Learned estimates of DFT results for possibly hypothetical materials (not calculations).

When Ca<sub>3</sub>BTe<sub>2</sub> (010) in Immm, no. 71 is calculated with ML-r2SCAN+rVV10, the work function is 3.12 eV.

When Sc<sub>3</sub>TiH<sub>4</sub>Nb<sub>2</sub> in P3m1, no. 156 is calculated with ML-DFT (r2SCAN), the resistivity at 300 K is 63 μΩ cm.

We ran an ML model of the study of a defect (r2SCAN, against HSE06's band edges) on K incorporated on the Rb sublattice in Rb<sub>2</sub>CrS<sub>4</sub> in Fddd, no. 70 (remark: further charges may be stable) and found that its defect's formation energy in mid-gap, under the growth that favours it is 0.07 eV.

When Hf<sub>3</sub>SnN<sub>2</sub> (10-11) in P6<sub>3</sub>/mmc, no. 194 is calculated with ML-RPBE, the adsorption energy of N by RPBE is -1.66 eV.

When Ir<sub>5</sub>Pb<sub>3</sub> (001) in C2/c, no. 15 is calculated with ML-DFT (r2SCAN), the work function is 4.10 eV.

We ran ML-DFT (r2SCAN) on BeCu<sub>4</sub>S<sub>4</sub> (110) in I4/mcm, no. 140 and found that its work function is 5.78 eV.

We ran ML-DFT (r2SCAN) on Mg<sub>5</sub>Al<sub>6</sub>O<sub>14</sub> in P-1, no. 2 and found that its bulk modulus is 188 GPa.

We ran ML-r2SCAN+rVV10 on single-layer SnSe<sub>2</sub> on a Zn (0001) electrode and found that its unrelaxed work of separation is 0.65 J/m².